Surrogate-model predictions

compound, space group, system, theory, remark, result
monoclinic zirconium oxide, P21/c, defect pair of carbon substituting for zirconium and gallium substituting for zirconium, ML-estimated HSE, shallow levels aren't counted, transition level above valence band (+1/0) 0.89 eV
θ-aluminium oxide, -, defect pair of lutetium substituting for aluminum and the chromium interstitial, ML-predicted HSE, shallow levels aren't counted, transition level above valence band (0/-1) 6.16 eV
hafnium zirconate (HfZrO4), Pc, "defect pair of strontium substituting for hafnium and the beryllium interstitial, chemically ordered alloy", estimated HSE, shallow levels aren't counted, transition level above valence band (0/-2) 4.65 eV
c-indium sesquioxide, -, defect pair of molybdenum substituting for indium and an oxygen vacancy, surrogate HSE, shallow levels aren't counted, transition level above valence band (+3/+2) 2.01 eV
2H-molybdenum(IV) sulfide, P63/mmc, defect pair of carbon substituting for molybdenum and the nickel interstitial, estimated HSE, shallow levels aren't counted, transition level above valence band (0/-1) 0.73 eV
wurtzite aluminium nitride, P63mc, defect pair of manganese substituting for aluminum and the iron interstitial, surrogate HSE, shallow levels aren't counted, transition level above valence band (0/-1) 4.26 eV
3C-SiC, F-43m, B on C's site next to Zn on Si's site, ML-predicted HSE, shallow levels aren't counted, transition level above valence band (+1/0) 0.31 eV
2H-tungsten disulphide, P63/mmc, defect pair of barium substituting for tungsten and magnesium substituting for tungsten, ML-HSE, shallow levels aren't counted, transition level above valence band (-1/-2) 0.89 eV
wurtzite GaN, P63mc, Ca on Ga's site next to Re on Ga's site, ML-HSE, shallow levels aren't counted, transition level above valence band (+2/+1) 1.14 eV
rutile stannic oxide, P42/mnm, defect pair of tellurium substituting for oxygen and the hydrogen interstitial, ML-predicted HSE, shallow levels aren't counted, transition level above valence band (+7/+5) 0.16 eV
boron nitride (BN), F-43m, defect pair of scandium substituting for boron and titanium substituting for boron, estimated HSE, shallow levels aren't counted, transition level above valence band (0/-1) 4.91 eV
β-trisilicon tetranitride, -, defect pair of carbon substituting for nitrogen and cadmium substituting for silicon, ML-HSE, shallow levels aren't counted, transition level above valence band (-1/-2) 3.05 eV